We used a machine-learned model to estimate what the named method would give for every value below; these are not calculations or measurements. Some random noise has been added.

Next is one Ru atom in an interstitial position in the first coordination shell of the Bi_O substitutional defect in zircon, ZrSiO4, where estimated HSE06 puts the binding energy (separated minus paired, all defects neutral) at 3.91 eV.
Note on an interface between amorphous PrYO3 and Ge(001) containing an interstitial S atom (remark: an idealized interface; a learned potential made the glass): segregation energy per atom (most stable interface position minus a position inside the semiconductor) with estimated r2SCAN is -2.9 eV.
The estimated HSE06 prediction for the total binding energy of a vacancy with two Mg and one N on neighbouring lattice sites in Ge (remark: all defects neutral) is 3.76 eV.
For the work of separation for a film of Cd(0001) on B-ended ScB2(11-21) (aluminium diboride structure) with 1.3e15 atoms/cm² of S at the interface (remark: this method has passed no lab check, and failed one on pairs that react), the estimated r2SCAN+rVV10 value is 0.8 J/m².
Estimated r2SCAN predicts the work of separation after relaxation for the interface between Tl(0001) and ζ-Fe2N-type W2C(111) containing a sheet density of 8.2e14 H atoms per cm² (remark: not checked against measurements) to be 0.9 J/m².
The estimated r2SCAN prediction for the best-site segregation energy (interface minus semiconductor interior) of the Al-on-Si substitution at the plane of contact between V3Si and SiGe(110) (remark: an idealized interface) is 0.03 eV.
According to estimated r2SCAN, the segregation energy (best interface site versus semiconductor bulk, negative values favour pile-up) for a single Te atom replacing Si at an interface site in the Mo2C/SiGe(001) stack (remark: an idealized interface) equals -1.9 eV.
Applied to interstitial Cl sitting between the amorphous AlO1.29N0.14 film and the Si(001) surface (remark: an idealized interface; a learned potential made the glass), estimated r2SCAN gives the interfacial segregation energy as about -2.6 eV.
For the Zn interstitial directly beside Ta on the Ge sublattice in SiGe (F-43m) (remark: all defects neutral), the pairwise binding energy at the estimated HSE06 level of theory is 1.2 eV.
We consider the C interstitial at the buried interface of Ta3Au-covered Si(110) (remark: an idealized interface), for which the estimated r2SCAN segregation energy is -3.8 eV.
The estimated r2SCAN+rVV10 functional places the relaxed separation work (lower of the values for leaving the impurity on the film or on the substrate) for an overlayer of Rh(111) on WO3(010) (monoclinic tungsten trioxide structure) with C at a dose of 1.2e15 cm^-2 at the buried interface (remark: this method failed a lab check: a work of adhesion's change between two substrates) at 0.78 J/m².
Modelling a defect pair in SiGe, ordered as zinc blende (the real alloy is random) with a single Zn atom replacing Ge next to Bi occupying one Ge site with estimated HSE06, one finds that the binding energy (separated minus paired, all defects neutral) is 1.55 eV.
Estimated HSE06 | the nearest-neighbour configuration of Cu at a site normally held by Ge and a single Zn interstitial in SiGe, ordered as zinc blende (the real alloy is random) | association energy (energy released on pairing, with all species neutral) | about 2.3 eV
